Surrogate-model predictions

Within ML-r2SCAN+rVV10, Sr2As3O9I (P-3) is found to have an electron band mass of 0.4 m₀.
CsK2Rh3Cl9F3 (Fmm2) was studied in ML-r²SCAN, where its electron band mass equals 2.2 m₀.